Learned estimates of DFT results for real and hypothetical materials

Crystal & Space group & Functional & High-frequency dielectric constant ε∞ (r2SCAN) \\
\hline
AgLi2GaGeO5 & Cc, No. 9 & ML-r2SCAN meta-GGA & 3.42 \\